Machine-learning estimates, not calculations

Calculations on Pm-3m YZn(111) on Pm-3m CsBr(100) with ML-estimated r²SCAN+rVV10 (remark: this method failed a lab check: work of separation) yield a work per unit area to separate the interface into two free surfaces of 0.54 J m-2.

Calculations on P63/mmc Os(0001) on P-6m2 MoP(10-10) with ML-estimated r²SCAN+rVV10 yield a work per unit area to separate the interface into two free surfaces of 3.96 J m-2.

Calculations on Fm-3m LaH2(111) on Fm-3m Au(100) with ML-estimated r²SCAN+rVV10 yield a work per unit area to separate the interface into two free surfaces of 2.43 J m-2.

Calculations on P2O5(100) on top of CaIr2P2(10-10) with ML-estimated r²SCAN+rVV10 yield a work per unit area to separate the interface into two free surfaces of 0.62 J m-2.

With ML-estimated r²SCAN+rVV10, we obtain for RuGa2(001) on top of hexagonal MoTe2(0001) a work per unit area to separate the interface into two free surfaces of 0.79 J m-2.

Calculations on MoSi2(110) on top of Si(111) with ML-estimated r²SCAN+rVV10 (remark: this method failed a lab check: work of separation) yield a work per unit area to separate the interface into two free surfaces of 2.63 J m-2.

With ML-estimated r²SCAN+rVV10, we obtain for Pd(100) on top of Hf5Ge3(10-10) a work per unit area to separate the interface into two free surfaces of 5.47 J m-2.

With ML-estimated r²SCAN+rVV10, we obtain for the YTaO4(−111) (M′-fergusonite type)–Be(0001) interface (remark: this method failed a lab check: a work of adhesion's change between two substrates) a reversible work per unit area to separate the interface into two free surfaces of 0.94 J m-2.

With ML-estimated r²SCAN+rVV10, we obtain for Cr5B3(001) on top of cubic C(100) (remark: this method failed a lab check: work of separation) a work per unit area to separate the interface into two free surfaces of 7.04 J m-2.

Calculations on CuRhO2(10-14) on top of PbCl2(100) with ML-estimated r²SCAN+rVV10 yield a work per unit area to separate the interface into two free surfaces of 0.78 J m-2.

Calculations on TaC(100) on top of HoAs(100) with ML-estimated r²SCAN+rVV10 yield a work per unit area to separate the interface into two free surfaces of 1.17 J m-2.

Calculations on Pm-3m TaIr3(100) on Pm-3m NiAl(110) with ML-estimated r²SCAN+rVV10 yield a work per unit area to separate the interface into two free surfaces of 4.85 J m-2.